Estimated by a model fitted to DFT

Task: estimate the ML-estimated r2SCAN result for the interstitial Sn atom [-2] in zinc-blende AlAs.
Answer: energy barrier for diffusion (excluding formation) 1.06 eV

Task: estimate the ML-HSE06 result for the Mn_Ga-Ti_Ga complex in wurtzite GaN (P63mc).
Answer: complex binding energy with E_F at mid-gap 0.66 eV

Q: What does estimated HSE06 give for substitutional Nb on the Si sublattice paired with a Na_i interstitial in α-quartz SiO2 (P3221)?
A: The binding energy of the pair in charge state -2 is 0.47 eV.

Task: estimate the surrogate r2SCAN result for Hf migration by the interstitial mechanism in Al2O3 (C2/m) (θ-phase, charge +1).
Answer: rate-limiting migration barrier 0.89 eV